Machine-learning estimates:

| formula | space group | system | theory | remark | result |
|---|---|---|---|---|---|
| Sr₂CaAsN | Imma | temperature: 300 K | ML-DFT (r2SCAN) | - | isotopically pure lattice thermal conductivity 2.35 W/(m K) |
| AlVSiBO₆ | C2 | - | ML-r2SCAN+U | - | shear modulus 112 GPa |
| Sb | R-3m | Hf as a dilute alloying solute | ML-r2SCAN+rVV10 | - | heat of solution from its element 0.71 eV |
| Mg₂SiSe₄ | Pnma | substitutional Li impurity at the Mg site, at the chemical potential limit most favorable to the defect | ML-r2SCAN with HSE06 band edges | further charges may be stable | formation energy with Fermi level in mid gap -0.25 eV |
| Ac₄Be₃O₉ | I2₁3 | O on the Ac site | ML-hybrid DFT (HSE06) | further charges may be stable | transition level above valence band (+1/0) 1.08 eV |
| RuGa₂(010) [Fddd]/MoS₂(0001) [R3m] | - | - | ML-r2SCAN+rVV10 | this method failed a lab check | work of separation 0.77 J/m² |
| a-Fe₆₃C₁₄B₁₃Zr₁₀ | - | - | ML-DFT (r2SCAN) | a learned potential made the glass | formation energy 0.06 eV/atom |
| CuScSnTeS₂ | P-1 | - | ML-DFT (r2SCAN) | - | mean electron mass 0.58 electron masses |